{"formula": "a-Ge0.34As0.32S0.34", "xc": "ML-r2SCAN+D3", "remark": "a learned potential made the glass", "estimated energy gap excluding band tails [eV]": 1.47}